Task: estimate the ML-r²SCAN+rVV10 result for Rb2CdBr4 (space group P21/m).
Answer: ΔE_f -1.59 eV/atom

Q: What does ML-r2SCAN give for the Cr-Cu-In compound Cr2CuIn (space group Fm-3m)?
A: The K_0 is 106 GPa.

Q: What does ML-r2SCAN give for a neutral S vacancy in Li2ZnGeS4 (space group I-42m) (S-rich)?
A: The E_f is 2.42 eV.

Q: What does ML-r2SCAN give for crystalline HfOs on an a-HfSiO4 substrate, with 4.5 O/nm² at the interface (remark: a learned potential made the glass; this method failed a lab check)?
A: The effective metal work function is 4.28 eV.

Q: What does ML-r²SCAN+rVV10 give for amorphous aluminum niobium oxide (Nb/(Al+Nb) = 0.37) (remark: a learned potential made the glass)?
A: The formation energy is -3.05 eV/atom.

Q: What does ML-r2SCAN give for Sb and Al on each other's sites in Ho2AlCdSbS4 (space group C2/c) (charge: 0)?
A: The antisite pair formation energy (nearby sites) is 3.16 eV.

Task: estimate the ML-r2SCAN result for an amorphous SiO2/HfO2 stack with an oxide layer whose cations are 75% dysprosium and 25% cesium (remark: a learned potential made the glass; this method failed a lab check; the HfO2 is largely crystalline).
Answer: ΔV_T -0.740 V

Task: estimate the ML-r²SCAN+U result for strontium magnesium molybdenum oxide (space group P-4m2) (remark: without LO-TO splitting).
Answer: top zone-centre optical mode 830 cm^-1